# Properties predicted by machine learning for known or invented materials (not calculations)

## Pm-3m KMgF3(100) on I4/mmm Ba2SnO4(001), fit 2
ML-r2SCAN+rVV10 with HSE06 band edges results
conduction offset (film less substrate): 1.8 eV

## amorphous 67.5ZrO2·25.2Al2O3·7.3Ta2O5
ML-r2SCAN+rVV10 results
remark: a learned potential made the glass
mean bond length: 2.02 Å